Estimated by a model fitted to DFT

We ran surrogate HSE06 on the O-Sc pair (OC–ScSi) in 4H-SiC (remark: shallow levels aren't counted) and found that its transition level above valence band (0/-1) is 2.76 eV.
When the Al-B pair (AlIn–BIn) in bixbyite In₂O₃ (No. 206) is calculated with ML-predicted HSE06, the binding energy (positive if they attract) (between neutral defects) is 0.02 eV.
We ran ML-estimated HSE06 on the Cl-Hf pair (ClO–HfZr) in m-ZrO₂ (remark: shallow levels aren't counted) and found that its transition level above valence band (+1/0) is 4.77 eV.
We ran ML-estimated HSE06 on Cr on Si's site next to F on Ge's site in zinc-blende SiGe (F-43m) (an ordered alloy) and found that its binding energy (positive if they attract) (Fermi level at the valence band's top) is 0.91 eV.
When Te on Si's site next to interstitial vanadium (V, which isn't a vacancy) in diamond cubic Si (Fd-3m) is calculated with ML-predicted HSE06, the binding energy (positive if they attract) (Te_Si(+1) + vanadium_i(+1) → Te_Si–vanadium_i(+2)) is 0.34 eV.
We ran ML-estimated HSE06 on the S-Ti pair (SN–TiGa) in alpha-GaN and found that its binding energy (positive if they attract) (S_N(+1) + Ti_Ga(0) → S_N–Ti_Ga(+1)) is 0.29 eV.
We ran ML-estimated HSE06 on the Be-Li pair (BeMo–LiMo) in 2H-MoS₂ (remark: shallow levels aren't counted) and found that its transition level above valence band (-2/-3) is 1.16 eV.
We ran surrogate HSE06 on C on O's site next to interstitial Fe in wurtzite ZnO (P63mc) (remark: shallow levels aren't counted) and found that its transition level above valence band (+2/+1) is 1.4 eV.
We ran ML-estimated HSE06 on the Ga-Mg pair (GaZn–MgZn) in indium gallium zinc oxide InGaZnO₄ (No. 10) (alloy with ordered site occupancy) and found that its binding energy (positive if they attract) (Ga_Zn(+1) + Mg_Zn(0) → Ga_Zn–Mg_Zn(+1)) is 0 eV.
When the Lu-Sr pair (LuHf–SrHf) in polar orthorhombic HfO₂ (No. 29) is calculated with surrogate HSE06, the binding energy (positive if they attract) (between neutral defects) is 0.54 eV.
We ran estimated HSE06 on the F-Fe pair (F_As–Feᵢ) in zincblende GaAs (remark: shallow levels aren't counted) and found that its transition level below conduction band (-1/-2) is 0.09 eV.
When the Se-Y pair (SeO–YSi) in α-quartz SiO₂ is calculated with estimated HSE06, the binding energy (positive if they attract) (Se_O(+2) + Y_Si(+1) → Se_O–Y_Si(+3)) is 4.24 eV.